Estimated by a model fitted to DFT

Fm-3m Au(100) on P6/mmm TiB2(0001)
functional: estimated r2SCAN+rVV10
work of separation: 4.58 J/m2

P6_3/mmc Zr(0001)/P2_12_12_1 Ag2GeO3(001) interface
functional: estimated r2SCAN+rVV10
remark: this method failed a lab check: work of separation
work of separation: 3.89 J/m2

Pm-3m MgAg(100)/Pbcn W2C(010) interface
functional: estimated r2SCAN+rVV10
work of separation: 3.05 J/m2

Pm-3n Nb3Au(110)/Fm-3m CdF2(110) interface
functional: estimated r2SCAN+rVV10
remark: this method failed a lab check: work of separation
work of separation: 2.4 J/m2